A fitted model's guesses for known or invented materials (not calculations).

ML-r2SCAN+rVV10 run on Ba2W2P5 (C2/m, No. 12), (110) surface finished: E_surf = 0.67 J m⁻²
ML-r2SCAN run on LuReC2 (P63/mmc, No. 194), (0001) surface finished: electron work function = 2.93 eV
ML-HSE06 run on CsTaCl2F4 (P42/mcm, No. 132) finished: estimated band gap = 5.88 eV
ML-r2SCAN with hybrid band edges run on amorphous Be0.7Zr0.3O1.3/GaN insulator-semiconductor interface (remark: a learned potential made the glass; this method failed a lab check) finished: CBO (Be0.7Zr0.3O1.3 relative to GaN) = 2.09 eV
ML-r2SCAN+rVV10 with HSE06 band edges run on Ag2In2SeS3 (C2), Ti on Ag's site, in the growth that favours it most (remark: further charges may be stable) finished: energy of defect formation with the Fermi level at the gap centre = 1.72 eV
ML-r2SCAN run on barium telluride (F-43m, No. 216), Ba_Te + Te_Ba antisite pair, charge: 0 finished: ΔE for site exchange of a nearby atom pair = 5.97 eV
ML-r2SCAN run on Ta3Mo2Fe4 (P4/mmm, No. 123) finished: modulus of elasticity in shear = 84 GPa
ML-r2SCAN run on Zn2SiO4 (P4122) finished: hole eff. mass = 2.62 mₑ